junction between BaHf0.5Ge0.5O3 and SrZrO3, strained to CaZrO3 (001) by an ML model of a dielectric-dependent hybrid + spin-orbit coupling (remark: this method failed a lab check) => electron barrier from the first layer into the second -0.6 eV
Na3Bi(PO4)2 [No. 12] by ML-r²SCAN => electronic permittivity 3.0
VRh3 on GaP(001) by ML-r²SCAN => interface energy 0.2 J/m²
Ni(001) on Si-terminated W5Si3-structured Mo5Si3(110) by ML-r2SCAN+rVV10 (remark: this method failed a lab check) => work of separation 4.2 J/m²